Estimated by a model fitted to DFT

| Compound | Functional | Remark | Result |
|---|---|---|---|
| AlN(10−10) (wurtzite type) with a Mg(0001) overlayer | ML-predicted r²SCAN+rVV10 | this method failed its lab check | separation work 1.55 J m-2 |
| VTc(111) on top of ferroelectric orthorhombic ZrO2(100) | ML-predicted r²SCAN+rVV10 | this method failed a lab check: work of separation | ideal work of separation (W_sep) 2.6 J m-2 |
| R-3m Sb(0001) on Fm-3m Ag(111) | ML-predicted r²SCAN+rVV10 | - | ideal work of separation (W_sep) 1.01 J m-2 |
| rhombohedral BaTiO3(11-20) on top of ZnSnAs2(110) | ML-predicted r²SCAN+rVV10 | - | ideal work of separation (W_sep) 1.04 J m-2 |
| P4/nmm Ta2Se(001) on Pmna PdP2O6(010) | ML-predicted r²SCAN+rVV10 | this method failed a lab check: work of separation | ideal work of separation (W_sep) 0.48 J m-2 |
| Fm-3m ScSb(100) on P4/nmm PbClF(001) | ML-predicted r²SCAN+rVV10 | this method failed a lab check: work of separation | ideal work of separation (W_sep) 0.79 J m-2 |
| Cd(10-10) on top of orthorhombic BaTiO3(010) | ML-predicted r²SCAN+rVV10 | this method failed a lab check: work of separation | ideal work of separation (W_sep) 0.68 J m-2 |
| Pt(100) on top of NaF(100) | ML-predicted r²SCAN+rVV10 | this method failed a lab check: work of separation | ideal work of separation (W_sep) 0.43 J m-2 |
| NbRu(101) on top of 1T'-MoTe2(001) | ML-predicted r²SCAN+rVV10 | - | ideal work of separation (W_sep) 1.76 J m-2 |
| In(110) on top of WC(10-11) | ML-predicted r²SCAN+rVV10 | - | ideal work of separation (W_sep) 2.46 J m-2 |
| Ba3P2O8(0001) on top of Si2N2O(100) | ML-predicted r²SCAN+rVV10 | - | ideal work of separation (W_sep) 0.67 J m-2 |
| Ti2AlN(0001) on top of TlCl(100) | ML-predicted r²SCAN+rVV10 | this method failed a lab check: work of separation | ideal work of separation (W_sep) 1 J m-2 |